Estimated by a model fitted to DFT

## Al(001) on Si-ended Mo3Si(110) (A15 structure)
ML-estimated r2SCAN+rVV10 results
remark: this method has passed no lab check, and failed one on pairs that react
work of separation: 2.45 J/m2

## orthorhombic IrGe (001) on top of hexagonal Li3As (10-11)
ML-estimated r2SCAN+rVV10 results
remark: this method failed a lab check: work of separation
work of separation: 1.51 J/m2

## NiAl (110)–fluorite-structured CeO2 (111) interface
ML-estimated r2SCAN+rVV10 results
remark: this method failed a lab check: a work of adhesion's change between two substrates
work of separation: 1.56 J/m2

## orthorhombic Pt3Ge2 (101) on top of cubic LuRh2 (100)
ML-estimated r2SCAN+rVV10 results
work of separation: 3.45 J/m2